| compound | theory | density [g/cm^3] |
|---|---|---|
| a-Si$_{0.93}$Ti$_{0.07}$O$_x$N$_y$ (N/(N+O) = 0.16) | an ML model of a learned potential | 2.40 |
| amorphous Mg61Ga29Sr8Ti2 oxide | an ML model of a learned potential | 3.58 |